Surrogate-model predictions

Compound	Space group	System	Method	Result
zinc-blende GaAs	-	C on As's site next to interstitial F	ML-estimated HSE06	binding energy (attraction positive) for C_As(-1) + F_i(+1) → C_As–F_i(0) 0.81 eV
germanium	-	F interstitial with an interstitial Ge atom as its nearest neighbour	ML-predicted HSE06	binding energy in the neutral charge state 1.18 eV
monoclinic ZrO2	-	Ga_O-Mg_Zr pair	surrogate HSE06	equilibrium binding energy at the host's own trapped hole's level 1.57 eV
α-quartz SiO2	-	Hf on Si's site next to Te on O's site	ML-HSE06	binding energy (Fermi level at the valence band's top) 2.74 eV
tetragonal SrTiO3	I4/mcm	one Mg atom in place of a host Sr atom with Ni on the Ti sublattice as its nearest neighbour	estimated HSE06	binding energy when E_F lies at the host's own trapped hole's level 0.23 eV
zinc-blende SiGe	-	single Ga atom replacing Si with interstitial C as its nearest neighbour, an ordered alloy	ML-estimated HSE06	binding energy of the pair in charge state 0 0.63 eV
alpha-BeO	-	interstitial F and an extra Co atom between lattice sites on neighbouring sites	ML-HSE06	charge-neutral pair binding energy 6.42 eV
4H-SiC	-	nearest-neighbor pair of a H interstitial and N substituting for Si	ML-estimated HSE06	neutral complex dissociation energy 3.13 eV